Learned estimates of DFT results for real and hypothetical materials:

We ran ML-r²SCAN on CoNiB (space group Ima2, #46) and found that its modulus of elasticity in shear is 115 GPa.
When Sc₂PtHg₂ (space group I4/mmm, #139) is calculated with ML-r²SCAN, the modulus of elasticity in shear is 33.3 GPa.
When CaInGaS₄ (space group Pnma, #62) is calculated with ML-r²SCAN, the modulus of elasticity in shear is 24.9 GPa.
We ran ML-r²SCAN on Hf₃Ti₁₅SiN₁₇ (space group Im3̄m, #229) and found that its modulus of elasticity in shear is 177 GPa.
When Ca₂NiPd₂ (space group C2/m, #12) is calculated with ML-r²SCAN, the modulus of elasticity in shear is 26.6 GPa.
We ran ML-r²SCAN on URhIn₅ (space group P4/mmm, #123) and found that its modulus of elasticity in shear is 45.2 GPa.
When ordered NiSi₀.₇₅Sn₀.₁₂₅Ge₀.₁₂₅ (space group C2/m, #12) is calculated with ML-r²SCAN, the modulus of elasticity in shear is 80 GPa.
We ran ML-r²SCAN on NbIrGa (space group P6̄2m, #189) and found that its modulus of elasticity in shear is 102 GPa.
When Mo₆Mn₅In₂ (space group C2/m, #12) is calculated with ML-r²SCAN, the modulus of elasticity in shear is 67 GPa.
We ran ML-r²SCAN on NbNi2P2 (space group P-3m1) and found that its modulus of elasticity in shear is 78 GPa.
When Y₂₁Ni₈Te₆Se₂ (space group Imm2, #44) is calculated with ML-r²SCAN, the modulus of elasticity in shear is 35.0 GPa.
When Ca₂Au₃Si (space group Cm, #8) is calculated with ML-r²SCAN, the modulus of elasticity in shear is 29.4 GPa.